Crystal	Symmetry	Theory	Interband ε2 at 1.5 eV
Cr2MnIr9	P4/mmm	ML-r2SCAN	40
PtCr4V5	P4/mmm	ML-r2SCAN	24
Al4InAg3La2	P-4m2	ML-r2SCAN	18
Al4PtRu3	P4/mmm	ML-r2SCAN	7
Zr4BSe5	C2/m	ML-r2SCAN	9
AuPdY4	P4/mmm	ML-r2SCAN	20
Ho4Ni8O9	Pnnm	ML-r2SCAN	9
AcPt2Al	P63/mmc	ML-r2SCAN	15
HfScCa2P4	Pm	ML-r2SCAN	10
Ag4YSr3	P4/mmm	ML-r2SCAN	5.2
CoGa3ScZr4La6	P4/mmm	ML-r2SCAN	30
Pt9TaCa2	P4/mmm	ML-r2SCAN	30
Pt3Pd2Ga7Ba8	Amm2	ML-r2SCAN	19
RhV3Be2	R-3m	ML-r2SCAN	41
Y15Mg4In	P4/mmm	ML-r2SCAN	22
Co2FeN2	I4/mmm	ML-r2SCAN	26
V5NiCa6	Immm	ML-r2SCAN	19
Ca2LiSi3	Pnnm	ML-r2SCAN	8
CuPtPdTi	I-4m2	ML-r2SCAN	33
RuMn3Nb4	Pmmm	ML-r2SCAN	34
AlIr4	I4/m	ML-r2SCAN	49
Ir17MgLa27	P1	ML-r2SCAN	23
AuPd6Sb	C2/m	ML-r2SCAN	26
Cu3Sc11Hf3Y4	P63/mmc	ML-r2SCAN	24